crystal, space group, method, hole polaron effective mass [m₀]
PbWO₄ (lead tungsten oxide), #198, ML-r2SCAN meta-GGA, 11.1
CsNa3Gd4Te8, P-1, ML-r2SCAN+rVV10 and r2SCAN, 0.75
Mg₇Zn₁₀SbTe₁₄As, #42, ML-r2SCAN meta-GGA, 0.68
Sr₆AlSe₂SF₇, #4, ML-r2SCAN meta-GGA, 6.5
Cd4ZnSe5, P63cm, ML-r2SCAN meta-GGA, 1.09
Zn₁₂Te₉W₆S₁₄O₃, #160, ML-r2SCAN meta-GGA, 1.18
Hg₃Se₂S, #5, ML-r2SCAN+rVV10 and r2SCAN, 0.83
AgZnTlTe₃, #8, ML-r2SCAN+rVV10 and r2SCAN, 0.371
CuBe₂GaS₄, #121, ML-r2SCAN meta-GGA, 1.07
SrSc₂Se₄, #62, ML-r2SCAN+rVV10 and r2SCAN, 0.75
CuP5, Pna21, ML-r2SCAN meta-GGA, 0.53
MgSc₂Te₄, #82, ML-r2SCAN+rVV10 and r2SCAN, 0.75
Cu₃CrTe₄, #215, ML-r2SCAN meta-GGA, 0.65
Ga2HfO5, Cmc21, ML-r2SCAN meta-GGA, 8.7
Ag₂TeSe₂Si, #4, ML-r2SCAN+rVV10 and r2SCAN, 0.91
MgBi₂S₄, #71, ML-r2SCAN+rVV10 and r2SCAN, 0.80
ZrZn3CdS6, Pmma, ML-r2SCAN meta-GGA, 1.41
Zn4CdBi2As6S17, P1, ML-r2SCAN+rVV10 and r2SCAN, 2.33
Rb₂Pr₂Ga₂Te₄Se₃, #194, ML-r2SCAN+rVV10 and r2SCAN, 1.00
Zn₅Te₄S, #156, ML-r2SCAN+rVV10 and r2SCAN, 0.86
CsCu2NbTe4, Ama2, ML-r2SCAN+rVV10 and r2SCAN, 0.95
LaScO₂S, #99, ML-r2SCAN meta-GGA, 2.45
Ag₂CdSnS₄, #33, ML-r2SCAN meta-GGA, 0.99
Ac₄Pd₂ThTe₈, #82, ML-r2SCAN meta-GGA, 0.97
RaBi₂O₄, #166, ML-r2SCAN+rVV10 and r2SCAN, 4.8
KGeON, #29, ML-r2SCAN meta-GGA, 11.2
SnSiSe4, I-42m, ML-r2SCAN+rVV10 and r2SCAN, 0.91
Tl7SbP8Pb7S32, P-1, ML-r2SCAN+rVV10 and r2SCAN, 3.52
CoSF, #129, ML-r2SCAN meta-GGA, 2.15
Cd₃Ga₁₀SnS₁₉, #4, ML-r2SCAN+rVV10 and r2SCAN, 4.6
Ba₃Po₂S, #164, ML-r2SCAN+rVV10 and r2SCAN, 0.87
K₃LaP₂S₈, #14, ML-r2SCAN+rVV10 and r2SCAN, 4.4